Machine-learning estimates, not calculations

titanium monoboride (001) (Pnma) deposited on Ir$_{3}$Ge$_{7}$(100) (Im$\bar{3}$m) / ML-estimated r2SCAN+rVV10 / work of separation 3.39 J/m²
HfSiS(001) (P4/nmm) deposited on magnesium sulfide (100) (Fm$\bar{3}$m) / ML-estimated r2SCAN+rVV10 (remark: this method failed a lab check: work of separation) / work of separation 1.1 J/m²
osmium(0001) on a ruthenium dioxide (110) substrate / ML-estimated r2SCAN+rVV10 (remark: this method has passed no lab check, and failed one on pairs that react) / work of separation 2.5 J/m²
Pd(001) on BN(0001) (layered boron nitride structure) / ML-estimated r2SCAN+rVV10 (remark: this method failed its lab check) / work of separation 0.6 J/m²
Cmcm ZrSi(010) on Fm-3m Au(100) / ML-estimated r2SCAN+rVV10 / work of separation 2.8 J/m²
calcium(110) (Fm$\bar{3}$m) deposited on YRh$_{2}$(100) (Fd$\bar{3}$m) / ML-estimated r2SCAN+rVV10 / work of separation 2.44 J/m²
P63mc Ru7B3(0001) on P63/mmc MoTe2(0001) / ML-estimated r2SCAN+rVV10 (remark: this method failed a lab check: work of separation) / work of separation 1.74 J/m²
P-43m Cu3TaTe4(110) on P31c Ge3N4(10-10) / ML-estimated r2SCAN+rVV10 / work of separation 1.27 J/m²
P42/mnm MoO2(101) on P-6m2 WC(10-10) / ML-estimated r2SCAN+rVV10 / work of separation 2.39 J/m²
scandium fluoride (110) (Pm$\bar{3}$m) deposited on sodium bromide (110) (Fm$\bar{3}$m) / ML-estimated r2SCAN+rVV10 / work of separation 0.79 J/m²
lead sesquioxide (100) (P2$_{1}$/c) deposited on strontium pyroniobate (010) (Cmc2$_{1}$) / ML-estimated r2SCAN+rVV10 / work of separation 0.96 J/m²
BBO(11$\bar{2}$0) (R3c) deposited on RbHoS$_{2}$(0001) (R$\bar{3}$m) / ML-estimated r2SCAN+rVV10 / work of separation 0.68 J/m²
Sm$_{2}$O$_{2}$Te(101) (I4/mmm) deposited on thorium dioxide (111) (Fm$\bar{3}$m) / ML-estimated r2SCAN+rVV10 / work of separation 0.95 J/m²
Fm-3m Al(111) on P63/mcm Ti5Si3(10-10) / ML-estimated r2SCAN+rVV10 / work of separation 3.62 J/m²
Cu$_{3}$Sn(001) (Pmmn) deposited on AlInN$_{2}$(110) (Pmc2$_{1}$) [wurtzite (10-10)] / ML-estimated r2SCAN+rVV10 (remark: this method failed a lab check: work of separation) / work of separation 1.66 J/m²
P63/mmc Tb(10-10) on P63/mmc AlTi4N3(0001) / ML-estimated r2SCAN+rVV10 / work of separation 2.93 J/m²